Estimates from a network trained on simulations for known or invented materials (not calculations)

Task: estimate the ML-r2SCAN with HSE06 band edges result for Hf2Au on H-terminated diamond(110) (remark: this method failed a lab check).
Answer: electron barrier 4.9 eV

Q: What does ML-r2SCAN with HSE06 band edges give for VGe2 on AlGaN2(0001) (remark: this method failed a lab check)?
A: The electron barrier is 1.9 eV.

Task: estimate the ML-r2SCAN with HSE06 band edges result for the Ti3Ir/3C-SiC(001) metal-semiconductor junction (remark: this method failed a lab check).
Answer: electron barrier 0.2 eV

Task: estimate the ML-r2SCAN with HSE06 band edges result for the Hf3Rh5/AlP(001) metal-semiconductor junction (remark: this method failed a lab check).
Answer: electron barrier 0.7 eV

Task: estimate the ML-r2SCAN with HSE06 band edges result for the Au2Pb/AlN(0001) metal-semiconductor junction (remark: this method failed a lab check).
Answer: electron barrier 2.2 eV

Task: estimate the ML-r2SCAN with HSE06 band edges result for the MgCu2/AlGaN2(000-1) metal-semiconductor junction (remark: this method failed a lab check).
Answer: electron barrier 2.1 eV

Task: estimate the ML-r2SCAN with HSE06 band edges result for NiGe on CdTe(110) (remark: this method failed a lab check).
Answer: electron barrier 0.2 eV

Q: What does ML-r2SCAN with HSE06 band edges give for the Mg5Ga2/O-terminated diamond(110) metal-semiconductor junction (remark: this method failed a lab check)?
A: The electron barrier is 3.5 eV.